Predictions of a model fitted to DFT for possibly hypothetical materials.

compound	space group	method	remark	minimum lattice contribution to the thermal conductivity [W/mK]
monoclinic Ni1 Si2 Ti2	C2/m	ML-DFT-r2SCAN	probably metallic, and in good metals electrons carry most of the heat	1.5
cubic Ge6 Hf1 N2 Pt21	Fm$\bar{3}$m	ML-DFT-r2SCAN	probably metallic, and in good metals electrons carry most of the heat	0.68